Estimated by a model fitted to DFT

surrogate r²SCAN+rVV10 run on HfN(100)/TlBiTe2(0001) (remark: this method failed a lab check: work of separation) finished: interfacial work of separation = 0.6 J m⁻²